# Predictions of a model fitted to DFT for known or invented materials (not calculations)

[ML-r²SCAN] OsTh₃Te₂ (Im3̄m): energy of formation = -0.9 eV/atom
[an ML model of a learned potential] melt-quenched amorphous silicon aluminum titanium oxynitride (Si₀.₈₁Al₀.₁₅Ti₀.₀₄O₁.₀₂₃N₀.₆₀₁): density = 2.7 g/cm³
[ML-r²SCAN on a learned potential's paths] ZrFe3 (P63/mmc), Fe migration by the interstitial mechanism, path: the easiest: migration barrier = 0.6 eV
[ML-HSE06] K3AlAs2 (P-1), Fe on Al's site (remark: further charges may be stable): transition level above valence band (+1/0) = 0.1 eV
[ML-r²SCAN+rVV10] CdZnK₂Br₆ (P4̄): hole mass = 2.1 m_e
[ML-r²SCAN+U+rVV10] Ru₉Ge₁₃O₃₈H₉N (P1): energy of formation = -1.4 eV/atom
[ML-r²SCAN with HSE06 band edges] AlLiSi₂As₄ (I4̄), Asᵢ defect, optimal growth conditions for forming the defect (remark: further charges may be stable): formation energy with Fermi level in mid gap = 2.7 eV
[ML-r²SCAN with HSE06 band edges] LiNb3O8 (Cmcm), Nb on Li's site, in the growth that favours it most (remark: further charges may be stable): formation energy with Fermi level in mid gap = -2.6 eV
[ML-r²SCAN+rVV10 with HSE06 band edges] hexagonal LaGa₂(101̄2)/HfO₂(100) (Pca2₁) contact (remark: this method failed a lab check): electron barrier = 1.3 eV
[ML-r²SCAN+rVV10] monolayer Sb₂Te₃ contacted by Pb(110): unrelaxed work of separation = 0.5 J/m²
[an ML model of a learned potential] amorphous Ge9Nb7S84: density = 2.3 g/cm³
[ML-r²SCAN+rVV10] melt-quenched amorphous Zr₀.₆₅B₀.₁₉Al₀.₁₆O₁.₈₂ (remark: a learned potential made the glass): Young's modulus = 128 GPa
[ML-r²SCAN] TaRh₃ on top of AlGaSb₂(001): interface energy = 0.4 J/m²
[ML-r²SCAN+rVV10] NiCrCs₂S₄ (Fddd): mean electron mass = 5 m_e
[ML-r²SCAN+rVV10 with HSE06 band edges] In₄Ge₂Se₉S₂ (C222₁), V_S defect, optimal growth conditions for forming the defect (remark: further charges may be stable): formation energy with Fermi level in mid gap = 1.1 eV
[ML-HSE06+D3] Ti3Si2Pb3W2O20 (P4/nmm): predicted band gap = 2.6 eV